Machine-learning estimates, not calculations

Pd₃Sn (100)/Ca₄Sb₂O (001) stack / ML-predicted r2SCAN+rVV10 (remark: this method failed a lab check: work of separation) / work of separation 2 J/m²
Co₂MnSi (111)/NiSi (001) stack / ML-predicted r2SCAN+rVV10 / work of separation 4.3 J/m²